Machine-learning estimates, not calculations

Formula; Functional; Remark; Result
Cmcm HfGe2(010) on P42/mnm TaO2(100); ML-r²SCAN+rVV10; -; interface separation energy 1.6 J/m^2
SrAl₄O₇ (100) grown on PtF₄ (010); ML-r²SCAN+rVV10; -; interface separation energy 1.3 J/m^2
MnIr (110) grown on Li₂CN₂ (101); ML-r²SCAN+rVV10; this method failed a lab check: work of separation; interface separation energy 0.8 J/m^2
PtSi (101) grown on InP (111)B; ML-r²SCAN+rVV10; this method failed a lab check: work of separation; interface separation energy 1.7 J/m^2
AuSn (101̄1) grown on Co₂FeSi (110); ML-r²SCAN+rVV10; -; interface separation energy 2.4 J/m^2
Mg (101̄0) grown on LaVO₄ (010); ML-r²SCAN+rVV10; this method failed a lab check: work of separation; interface separation energy 0.7 J/m^2
Fd-3m Si(111) on P4mm BaTiO3(100); ML-r²SCAN+rVV10; -; interface separation energy 1.7 J/m^2
Tl (101̄1) grown on NiSi (011); ML-r²SCAN+rVV10; -; interface separation energy 1.4 J/m^2
TmMg (110) grown on NiSi₂ (110); ML-r²SCAN+rVV10; -; interface separation energy 3.4 J/m^2
Sb₂Te₃ (0001) grown on SnO₂ (110); ML-r²SCAN+rVV10; -; interface separation energy 0.4 J/m^2
Pd(001) on ZnF2(100) (rutile structure); ML-r²SCAN+rVV10; this method has passed no lab check, and failed one on pairs that react; work of interfacial separation per unit area 0.6 J/m^2
TaO₂ (110) grown on LaOBr (001); ML-r²SCAN+rVV10; this method failed a lab check: work of separation; interface separation energy 0.6 J/m^2
Nb₄O₅ (100) grown on NaCl (110); ML-r²SCAN+rVV10; this method failed a lab check: work of separation; interface separation energy 1 J/m^2
LaInO₃ (001) with a Cr (110) overlayer; ML-r²SCAN+rVV10; this method failed a lab check: a work of adhesion's change between two substrates; work of interfacial separation per unit area 2.9 J/m^2
P-3m1 HfS2(0001) on F-43m YNiSb(110); ML-r²SCAN+rVV10; -; interface separation energy 1 J/m^2
Sc₂Si₂O₇ (110) grown on AgInS₂ (101); ML-r²SCAN+rVV10; -; interface separation energy 0.4 J/m^2
CaZrO₃ (001) with a La (111) overlayer; ML-r²SCAN+rVV10; this method failed a lab check: a work of adhesion's change between two substrates; work of interfacial separation per unit area 1.4 J/m^2
AlP (111)A grown on Tm₂O₂S (0001); ML-r²SCAN+rVV10; -; interface separation energy 2 J/m^2
Rb₂SnCl₆ (100) grown on ferroelectric orthorhombic ZrO₂ (110); ML-r²SCAN+rVV10; -; interface separation energy 0.4 J/m^2
Ir₂Si (001) grown on Nd₂O₂Se (011̄1); ML-r²SCAN+rVV10; this method failed a lab check: work of separation; interface separation energy 1.5 J/m^2
Dy (101̄1) grown on PdGe (111); ML-r²SCAN+rVV10; -; interface separation energy 3.4 J/m^2
Pm-3m PrMg(100) on Fm-3m Pd(100); ML-r²SCAN+rVV10; -; interface separation energy 4.2 J/m^2
P3121 AlAsO4(10-12) on Pm-3m CsAu(110); ML-r²SCAN+rVV10; -; interface separation energy 1.6 J/m^2
TiAl₃ (001) grown on Co₂MnSi (110); ML-r²SCAN+rVV10; -; interface separation energy 4.1 J/m^2